Estimates for ideal, clean interfaces

formula; method; remark; work of separation [J/m²]
Pm-3m ZrIr3(100) on P-43m Cu3VSe4(100); ML-estimated r2SCAN+rVV10; this method failed a lab check: work of separation; 2.21
hexagonal C(0001)/Te2SO7(010) interface; ML-estimated r2SCAN+rVV10; this method failed a lab check: work of separation; 0.13
Ti8Se3(20-1)/VP(10-10) interface; ML-estimated r2SCAN+rVV10; -; 4.24
Nb3Pt(110)/tetragonal MoO2(100) interface; ML-estimated r2SCAN+rVV10; -; 3.69